Estimated by a model fitted to DFT

zinc-blende GaAs, 1NN complex of a single P atom replacing Ga with Ba at a site normally held by Ga by estimated HSE06 → binding energy (positive if they attract) (Ba_Ga(-1) + P_Ga(0) → Ba_Ga–P_Ga(-1)) 0.53 eV